Predictions of a model fitted to DFT (not first-principles results)

## Ge$_2$HfS$_3$Se$_3$Sn (P2$_1$/m)
ML-rev-vdW-DF2 results
formation energy from the elements: -0.67 eV/atom